Q: What does ML-r²SCAN give for Ca2In in contact with H-terminated diamond(110)?
A: The interface energy is -0.30 J/m².

Task: estimate the ML-r²SCAN result for PdZn in contact with AlGaN2(0001).
Answer: interface energy 1.65 J/m²

Task: estimate the ML-r²SCAN result for lead in contact with zinc sulfide (001).
Answer: interface energy 0.48 J/m²

Q: What does ML-r²SCAN give for hafnium disilicide in contact with SiGe(100)?
A: The interface energy is 1.10 J/m².